Approximate values from a learned model for real and hypothetical materials (not first-principles results)

## interface of In₀.₁₈₇₅Al₀.₈₁₂₅As₀.₁₈₇₅P₀.₈₁₂₅ with AlAs on GaAs(001)
ML-HSE06+SOC results
remark: this method failed a lab check
valence band offset (In₀.₁₈₇₅Al₀.₈₁₂₅As₀.₁₈₇₅P₀.₈₁₂₅ relative to AlAs): -0.2 eV

## intermetallic Pt₄GaSn in P4/mmm, tetragonal, (111) surface plane
ML-RPBE results
RPBE adsorption energy of N: 1.1 eV

## C5H13ClN2O2S in P21/m
ML-HSE06 results
estimated bandgap: 6.5 eV

## Ba₃BiRhTh₃O₁₄ in R3̄m, rhombohedral
ML-r2SCAN results
B_0: 135 GPa

## NaCaZnScSi₄O₁₂ in C2, monoclinic, neutral vacancy on the O sublattice, oxygen chemical potential at its upper limit
ML-r2SCAN results
defect formation energy: 5.6 eV

## Li3RhF6 in R-3
ML-r2SCAN results
shear modulus μ: 27 GPa

## CsK2Au3P2 in P212121
ML-r²SCAN+rVV10 results
shear modulus μ: 11 GPa

## NiHf2P3F in R-3m
ML-r²SCAN+rVV10 results
B_0: 115 GPa

## Y₂MoPdI₂O₈ in P1̄, triclinic
ML-HSE06 results
estimated bandgap: 2.0 eV

## YbGa7Rh7SiAs16 in C2, (11-2) surface
ML-r2SCAN results
surface energy: 1.0 J m⁻²

## Fe (110) coating on BaWO₄ (101)
ML-r²SCAN+rVV10 with HSE06 band edges results
electron barrier height: 1.8 eV

## lithium hexafluorophosphate (LiPF₆) in Fm3̄m, cubic
ML-r2SCAN results
r2SCAN electronic dielectric constant: 1.9

## copper indium ditelluride (CuInTe₂) in R3̄m, rhombohedral, (0001) surface plane
ML-r2SCAN results
work function φ: 4.9 eV

## amorphous Ba₀.₂Sb₀.₀₅Se₀.₁₃S₀.₆₂
ML-r²SCAN+rVV10 results
remark: a learned potential made the glass
E: 21 GPa

## intermetallic Sr₃Mg₂Ga₃Pt in C2/m, monoclinic
ML-r2SCAN results
estimated bandgap: 0.0 eV

## La4RhSi3 in Pmm2
ML-r2SCAN results
E_form: -0.8 eV atom⁻¹

## amorphous In73Zn16Sn11 oxide
ML-r²SCAN+rVV10 results
remark: a learned potential made the glass
E: 109 GPa

## SrTi2O2(PO4)2 in P21/c, Li on Sr's site
ML-DD-RSH-CAM results
remark: further charges may be stable
ε(0/-1) − E_v: 2.4 eV

## RbNa2Bi in Fm-3m, neutral Bi vacancy, Bi-rich
ML-r²SCAN+rVV10 results
defect formation energy: 2.9 eV

## lithium scandium sulfide (Li₃Sc₅S₈) in R3̄m, rhombohedral
ML-r²SCAN, quasi-harmonic to first order results
average linear CTE at 300 K (r2SCAN): 17 ppm/°C

## InBi5Sb2Te3 in R-3m, (10-10) surface
ML-BEEF-vdW, on RPBE's structures results
E_ads of OH (BEEF-vdW): 0.1 eV

## zinc orthosilicate (Zn₂SiO₄) in Pc, monoclinic
ML-r2SCAN results
B_0: 104 GPa

## Ge channel with a P₀.₅Sc₀.₅O₁.₂₂N₀.₅₂ dielectric
ML-r²SCAN with hybrid band edges results
remark: a learned potential made the glass; this method failed a lab check
conduction band offset (P₀.₅Sc₀.₅O₁.₂₂N₀.₅₂ relative to Ge): 3.1 eV

## interface of NaTaO₃ with BaTiO₃ on LaScO₃(001)
an ML model of a dielectric-dependent hybrid+SOC results
remark: this method failed a lab check
valence band offset (NaTaO₃ relative to BaTiO₃): -0.3 eV